Machine-learning estimates (not calculations).

an ML model of a dielectric-dependent hybrid+SOC run on β-Ga2O3/β-(Al0.625Ga0.375)2O3 interface, coherently strained to (001)-oriented β-AlGaO3 (remark: this method failed a lab check) finished: band offset CBM(β-Al1.25Ga0.75O3) − CBM(β-Ga2O3) = 1.21 eV